- Ba4PCo2 in #122: ML-HSE06 estimated E_gap 0.00 eV
- Cu2BeInPo4 in #31: ML-DD-r²SCANH with spin-orbit coupling estimated E_gap 0.23 eV
- BeZnHgS3 in #122: ML-DD-r²SCANH with spin-orbit coupling estimated E_gap 2.99 eV
- MnTaW6Se16 in #38: ML-HSE06 estimated E_gap 0.22 eV
- La2ZrCrO6 in #14: ML-HSE06 estimated E_gap 2.75 eV
- Sr2VZn4Ge3 in #115: ML-HSE06 estimated E_gap 0.00 eV
- (AsF3)2·HF in #5: ML-HSE06 estimated E_gap 6.93 eV
- ScCuGa2 in #65: ML-HSE06 estimated E_gap 0.00 eV